A fitted model's guesses for possibly hypothetical materials:

At the ML-DFT (r2SCAN) level, La4 S4 Y1 [C2/m] shows a Young modulus of 92 GPa.
At the ML-r2SCAN+rVV10 level, SrCd5P4 [P-3m1] shows a Young modulus of 77 GPa.